- β-(Al$_x$Ga$_{1-x}$)$_2$O$_3$ (x = 0.375)/β-AlGaO$_3$ heterojunction, coherently strained to (010)-oriented β-Ga$_2$O$_3$: an ML model of a dielectric-dependent hybrid + SOC (remark: this method failed a lab check) hole barrier from the first layer into the second 0.03 eV
- β-(Al$_x$Ga$_{1-x}$)$_2$O$_3$ (x = 0.375)/β-(Al$_x$Ga$_{1-x}$)$_2$O$_3$ (x = 0.75) heterojunction, coherently strained to (010)-oriented β-Al$_{0.5}$Ga$_{1.5}$O$_3$: an ML model of a dielectric-dependent hybrid + SOC (remark: this method failed a lab check) hole barrier from the first layer into the second 0.15 eV